Machine-learning estimates, not calculations

ML-estimated r2SCAN+rVV10 gives a cubic Cr(110)/orthorhombic CaBr₂(010) junction (remark: this method failed a lab check: work of separation) a W_sep of 0.74 J m-2.

ML-estimated r2SCAN+rVV10 gives a cubic Al(100)/orthorhombic LaRh(111) junction a W_sep of 2.53 J m-2.

ML-estimated r2SCAN+rVV10 gives a monoclinic Pd₇Se₂(001)/tetragonal Hf₃Ge(100) junction a W_sep of 4.29 J m-2.

ML-estimated r2SCAN+rVV10 predicts that Pm-3m ScAl3(100) on R-3m RbHoS2(0001) (remark: this method failed a lab check: work of separation) has a W_sep of 0.25 J m-2.